Estimates for ideal, clean interfaces

- B2 NdHg(100) grown on tetragonal Pd4Se(001): ML-r²SCAN+rVV10 work of interfacial separation 4.1 J/m²
- P63/mmc NiSb(0001) on P6/mmm YSi2(10-10): ML-r²SCAN+rVV10 work of interfacial separation 3.1 J/m²
- MgCu2-type YPt2(111) grown on trigonal MgAl2C2(0001): ML-r²SCAN+rVV10 (remark: this method failed a lab check: work of separation) work of interfacial separation 2.6 J/m²
- tetragonal Cu2ZnSnSe4(100) grown on orthorhombic perovskite KNbO3(100): ML-r²SCAN+rVV10 work of interfacial separation 0.3 J/m²
- orthorhombic Ag2BaSnSe4(010) grown on orthorhombic SrCaSi(001): ML-r²SCAN+rVV10 work of interfacial separation 1.3 J/m²
- Be(0001) deposited on V2C(111) (ζ-Fe2N type): ML-r²SCAN+rVV10 (remark: this method has passed no lab check, and failed one on pairs that react) work of separation (WoS) 3.3 J/m²
- orthorhombic CaSnO3(100) grown on orthorhombic LaGaO3(100): ML-r²SCAN+rVV10 work of interfacial separation 3.3 J/m²
- cubic LaMg(110) grown on body-centered cubic Ta(100): ML-r²SCAN+rVV10 work of interfacial separation 2.8 J/m²
- hexagonal TaSi2(10-10) grown on cubic YIr2(111): ML-r²SCAN+rVV10 work of interfacial separation 4.6 J/m²
- orthorhombic NbB(010) grown on cubic TiN(100): ML-r²SCAN+rVV10 work of interfacial separation 2.6 J/m²
- body-centered cubic Ta(110) grown on pyrochlore Bi2Ru2O7(111): ML-r²SCAN+rVV10 work of interfacial separation 4.9 J/m²
- orthorhombic LaScO3(100) grown on tetragonal ScVO4(101): ML-r²SCAN+rVV10 work of interfacial separation 1.5 J/m²